Estimates for ideal, clean interfaces

[estimated r²SCAN+rVV10] Im-3m Nb (111) covered by Fm-3m Co2MnGe (110): work of separation = 4.17 J/m²
[estimated r²SCAN+rVV10] Pnma NiSi(001) on P21/c SrBiO3(010) (remark: this method failed a lab check: work of separation): work of separation = 3.24 J/m²
[estimated r²SCAN+rVV10] Pm-3m YMg (100) covered by I4/mcm Ta2Si (101): work of separation = 2.96 J/m²
[estimated r²SCAN+rVV10] Fm-3m YN (100) covered by Pm-3m MgPd (100) (remark: this method failed a lab check: work of separation): work of separation = 1.71 J/m²
[estimated r²SCAN+rVV10] Pm-3m TiRu (100) covered by P63/mmc Co (0001): work of separation = 4.76 J/m²
[estimated r²SCAN+rVV10] P-62m TaN (10-11) covered by Fd-3m SrPd2 (110): work of separation = 2.52 J/m²
[estimated r²SCAN+rVV10] I-42d CuInS2 (110) covered by Fm-3m Rh (100) (remark: this method failed a lab check: work of separation): work of separation = 2.39 J/m²
[estimated r²SCAN+rVV10] P21/m ZrTe3(001) on Pnma Co2Si(101): work of separation = 1.59 J/m²